Machine-learning estimates, not calculations

ML-estimated r2SCAN+rVV10 run on P6/mmm HfB2(10-11) on Im-3m W(100) finished: ideal work of separation (W_sep) = 4.9 J/m2
ML-estimated r2SCAN+rVV10 run on MoSi2 (101) [I4/mmm]/TaAs (101) [I41md] interface finished: ideal work of separation (W_sep) = 2.74 J/m2
ML-estimated r2SCAN+rVV10 run on CaMg2Bi2 (0001) [P-3m1]/CdS (111)A [F-43m] interface finished: ideal work of separation (W_sep) = 0.94 J/m2
ML-estimated r2SCAN+rVV10 run on TaN (10-10) [P-6m2]/In (001) [I4/mmm] interface finished: ideal work of separation (W_sep) = 1.15 J/m2
ML-estimated r2SCAN+rVV10 run on R32 Ni3S2(10-11) on P63/mmc PtSn(10-10) finished: ideal work of separation (W_sep) = 1.16 J/m2
ML-estimated r2SCAN+rVV10 run on Cu2SnTe3 (121) [Imm2]/Ta6S (001) [C2/c] interface finished: ideal work of separation (W_sep) = 3.26 J/m2
ML-estimated r2SCAN+rVV10 run on Cu (111) [Fm-3m]/Ta3S2 (010) [Aem2] interface finished: ideal work of separation (W_sep) = 1.05 J/m2
ML-estimated r2SCAN+rVV10 run on Rh (111) [Fm-3m]/BaAu2O4 (110) [I41/a] interface (remark: this method failed a lab check: work of separation) finished: ideal work of separation (W_sep) = 1.84 J/m2
ML-estimated r2SCAN+rVV10 run on Ir2Si (100) [Pnma]/Hf (0001) [P63/mmc] interface finished: ideal work of separation (W_sep) = 5.87 J/m2
ML-estimated r2SCAN+rVV10 run on ZnAs2 (100) [P21/c]/Rb2Se3 (010) [Cmc21] interface finished: ideal work of separation (W_sep) = 0.43 J/m2
ML-estimated r2SCAN+rVV10 run on Pnma YF3(010) on Imma SiB3(010) finished: ideal work of separation (W_sep) = 0.58 J/m2
ML-estimated r2SCAN+rVV10 run on YB2 (10-10) [P6/mmm]/InF3 (10-14) [R-3c] interface (remark: this method failed a lab check: work of separation) finished: ideal work of separation (W_sep) = 3.87 J/m2